Predictions of a model fitted to DFT for materials that may not exist:

Y2Mn6Al2Ir5Rh3 (#119); ML-r²SCAN; average speed of sound 2.9 km s⁻¹
PtNiZr2 (#26); ML-r²SCAN; interband part of Im ε(ω) at a photon energy of 1 eV 41